According to ML-r²SCAN+rVV10, a-Sb₂₄Ag₃₆Te₃₃Se₇ (remark: a learned potential made the glass) has a density of 7.04 g/cm^3.
According to ML-HSE06, HfTe₆Tl₄Zr [No. 12] has an estimated E_g of 0.58 eV.
According to an ML model of the study of a defect (r²SCAN+rVV10, against HSE06's band edges, with one trapped carrier's self-interaction removed), the Li vacancy (V_Li) in Li₂S₆Sc₂Ti [No. 12] (remark: further charges may be stable) has a formation energy of the defect with the Fermi level at mid-gap, under growth conditions that favour it of 0.47 eV.
At the ML-r2SCAN level, Ga₂Ni [No. 139] shows a modulus of elasticity in shear of 57 GPa.
According to ML-HSE06, RbSbSnTe₃ [No. 11] has an estimated E_g of 1.04 eV.
According to ML-r2SCAN, Al₂N₃P₃Zr₈ [No. 164] has a formation energy per atom of -1.39 eV per atom.
According to ML-r²SCAN and HSE06, Pr₂S₄Zn [No. 139] has a static k value of 28.7.
According to ML-r²SCAN+rVV10 with HSE06 band edges, monolayer WSSe (Se side down) on Ti2CCl2 (remark: this method failed a lab check) has a Schottky barrier Φ_n of 1.45 eV.